ML-r²SCAN+rVV10 predicts that Cs3KO2 in C2/m has a hole effective mass of 4.6 m_e.
ML-r2SCAN predicts that AgNbBr6 in P42/mcm has a hole effective mass of 1.29 m_e.
ML-r2SCAN predicts that TlHgSe in C2/m has a hole effective mass of 0.44 m_e.
ML-r2SCAN predicts that LaAg2PuO2Te2 in P4mm has a hole effective mass of 2.86 m_e.
ML-r²SCAN+rVV10 predicts that C22H20F12HgN4P2 in P-1 has a hole effective mass of 7.2 m_e.
ML-r²SCAN+rVV10 gives GdSeI in Pmmn a hole effective mass of 0.87 m_e.
ML-r2SCAN gives Hf3Ta4PN3O14 in P21 a hole effective mass of 5.2 m_e.
ML-r²SCAN+rVV10 gives MgAl2Se4 in I-4 a hole effective mass of 2.05 m_e.